Machine-learning estimates (not simulated directly):

When La2Sr29O32 (No. 12) is calculated with ML-r2SCAN+U, the shear modulus is 56 GPa.